Estimates, from a fitted model

# ML-estimated heat of formation [eV per atom]; ML-estimated bulk modulus [GPa]; ML-estimated volume per atom [Å³]; ML-estimated shear modulus [gigapascals]
Zr3CoO10 = -2.8 120 13.57 51
Sc2CO6 = -2.8 130 11.42 52
Ru3C = 0.07 310 11.66 127
V4K2O11 = -2.4 44 14.50 24.8
LiZnF3 = -2.9 79 10.26 38.7
Na3GaH6 = -0.18 19 12.68 13.0
Pnma TlLiS = -0.8 21 22.2 10.5
LiS3 = -0.59 20 19.69 12.6
Zr5Ga3 = -0.59 110 20.2 63
Ni0.15Zn0.85O = -1.7 150 11.53 45.6
Li2Mg0.6Cu0.4O2 = -2.2 100 8.88 68
ScI3 = -1.4 14 38.3 9.2
P3121 LiSbF4 = -2.6 20 14.35 12.8
CdCu = -0.04 100 15.72 28.7
TiCu2Sn = -0.24 120 15.14 43.8
RbGdBr4 = -2.1 16 35.0 7.6